Estimated by a model fitted to DFT

With ML-predicted r2SCAN+rVV10, we obtain for Fd-3m C(111) on F-43m ZnS(111)A an ideal work of separation of 1.97 J m-2.

With ML-predicted r2SCAN+rVV10, we obtain for a film of Zr₃Ge(100) [P4₂/n] on Zr₃Si(100) [P4₂/n] an ideal work of separation of 4.37 J m-2.

Calculations on Pnnm CrB4(101) on Fm-3m TbN(100) with ML-predicted r2SCAN+rVV10 (remark: this method failed a lab check: work of separation) yield an ideal work of separation of 1.97 J m-2.

Calculations on Cmce CoGe2(111) on Fm-3m Pt(110) with ML-predicted r2SCAN+rVV10 yield an ideal work of separation of 3.81 J m-2.

Calculations on Im-3m V(100) on R-3m CuFeO2(01-12) with ML-predicted r2SCAN+rVV10 (remark: this method failed a lab check: work of separation) yield an ideal work of separation of 3.09 J m-2.

Calculations on a film of CuTe(001) [Pmmn] on BaI₂(001) [Pnma] with ML-predicted r2SCAN+rVV10 (remark: this method failed a lab check: work of separation) yield an ideal work of separation of 0.21 J m-2.

With ML-predicted r2SCAN+rVV10, we obtain for a film of NbAu₂(10-10) [P6/mmm] on Ta₂N(11-2-1) [P-31m] an ideal work of separation of 4.72 J m-2.

Calculations on Pm-3n V3Sn(100) on Pm-3m MgAu(100) with ML-predicted r2SCAN+rVV10 yield an ideal work of separation of 2.54 J m-2.